formula; symmetry; case; functional; surface energy [J/m²]
CaZn4Sn3; P4/mmm, No. 123; (1 1 1) slab; ML-r2SCAN; 0.49
CaVO3; Pnma, No. 62; (0 2 1) slab; ML-r2SCAN; 1.09
YTaO4 (yttrium orthotantalate); I41/a, No. 88; (0 0 1) slab; ML-r2SCAN; 1.02
Ru3P2; P2/m, No. 10; (0 0 1) slab; ML-r2SCAN; 1.72